According to ML-r2SCAN with HSE06 band edges, N on S's site in CuBS2 in I-42d (in the growth that favours it most) (remark: further charges may be stable) has an E_form (EF at midgap) of 1.92 eV.
At the ML-r2SCAN+rVV10 level, the (103) surface of IrCuBi₂ in I4/mmm shows a vacuum work function of 4.15 eV.
According to ML-r2SCAN and r2SCAN+rVV10, LiZnBeAlS₄ in P-1 has a high-frequency dielectric constant of 4.58.
According to ML-r²SCAN, Sc₂Si₁₀Pb₂O₂₇ in C2 has a modulus of rigidity (G) of 50 GPa.
According to ML-r²SCAN, Cs₁₀Sn₂Bi₄PC in Pmc2₁ has a low-frequency dielectric constant of 12.0.
According to ML-r2SCAN+rVV10 with HSE06 band edges, the zirconium silicon telluride–monolayer zirconium triselenide interface (remark: this method failed a lab check) has an n-SBH of 0.41 eV.
According to ML-r2SCAN+rVV10, Bi₄Ta₃IO₁₆ in Fmmm has a hole effective mass mp* of 1.70 m_0.
At the ML-r²SCAN level, the (010) surface of Rb₃Y₂Nb₂VO₈F₈ in Pc shows an ionisation energy of 5.62 eV.
At the ML-HSE level, Sr₃₂OTe₃₁ in R3m shows a predicted E_gap of 2.39 eV.
According to ML-HSE, the (11-20) surface of Cu₃NbSeS₃ in R3m (from the bulk band edges) has an ionisation energy of 5.34 eV.
According to ML-r²SCAN, Ra₄CaCNb₂O₁₂ in R-3m has a bulk modulus of 110 GPa.
At the ML-r2SCAN+rVV10 level, Ba(H₂SO₄)₂(HSO₄)₂ in P2₁/c shows a formation enthalpy of -1.52 eV atom⁻¹.
At the ML-r²SCAN level, the gallium–copper anti-site defect pair in CuGa₃O₆ in R3 (charge: 0) shows a formation energy of a close antisite pair of 0.04 eV.
At the ML-r²SCAN level, Cr₂PoTe₂ in P-1 shows a modulus of rigidity (G) of 25.2 GPa.
At the ML-r2SCAN+rVV10 level, (B₂O₃)₀.₅₀₉(Y₂O₃)₀.₂₁₆(MgO)₀.₁₃₈(TiO₂)₀.₁₃₈ glass (remark: a learned potential made the glass) shows a modulus of elasticity of 79 GPa.
At the ML-r²SCAN level, ZrCr₂ on silicon(111), with interfacial As shows a γ_int of -0.42 J m⁻².
At the ML-r2SCAN with HSE06 band edges level, the point defect Hᵢ in KC₃ON₄H in P2₁/c (in the growth that favours it most) (remark: further charges may be stable) shows an E_form (EF at midgap) of 0.97 eV.
At the ML-r2SCAN+rVV10 with HSE06 band edges level, nickel nitride (0001)/gallium phosphide (100), fit 2 (remark: this method failed a lab check) shows an n-SBH of 1.51 eV.
At the ML-HSE level, Ca₄Zn₂Ga₃Cu₃P₈ in C2/c shows a predicted E_gap of 0.90 eV.
According to ML-r²SCAN, CrB-type tantalum monoboride has a plasma frequency of 5.13 eV.
According to ML-r2SCAN+rVV10, amorphous Co50Ca28B22 oxide (remark: a learned potential made the glass) has an energy of formation of -2.34 eV atom⁻¹.
According to ML-r2SCAN+rVV10, As₄₄Sb₃₄Se₂₂ glass (remark: a learned potential made the glass) has a modulus of elasticity of 27.7 GPa.
At the ML-r2SCANh level, LaMoSbO6 in P21/m shows a predicted E_gap of 3.89 eV.
According to ML-r²SCAN, MgGa₃Zn₂ in Cmmm has a plasma frequency of 9.27 eV.
According to ML-r2SCAN on a learned potential's paths, interstitial sulfur (Sᵢ) diffusion in Ir₃Zr₂S₂ in C2/m (path: the easiest) has an Em of 1.36 eV.
According to ML-HSE06 + spin-orbit coupling, the InₓGa₁₋ₓAs (x = 0.4375)/InₓAl₁₋ₓAs (x = 0.625) heterojunction grown on AlP₀.₆₂₅Sb₀.₃₇₅(001) (remark: this method failed a lab check) has a valence-band edge of In₀.₄₃₇₅Ga₀.₅₆₂₅As above that of In₀.₆₂₅Al₀.₃₇₅As of 0.13 eV.
According to ML-r²SCAN, the (110) surface of WCr₂₂C₆ in Fm-3m has a vacuum work function of 4.24 eV.
According to ML-r2SCAN+rVV10, the hafnium(10-10)–monolayer MoSi₂N₄ interface has an unrelaxed work of separation W_sep of 0.69 J m⁻².
At the ML-r2SCAN+D3 level, Ge₂₈Sb₄Se₆₈ glass (remark: a learned potential made the glass) shows a ΔEf of -0.17 eV atom⁻¹.
According to ML-r²SCAN, Y₂InSn in Amm2 has a bulk modulus of 67 GPa.
According to ML-r2SCAN+rVV10, I4/mcm TiSb2(110) on Pm-3m PbTiO3(100) (remark: this method failed a lab check) has a work per unit area to separate the interface into two free surfaces of 1.30 J m⁻².
According to ML-DD-r2SCANH with spin-orbit coupling, K₆CoSe₄ in P6₃mc has a predicted E_gap of 3.54 eV.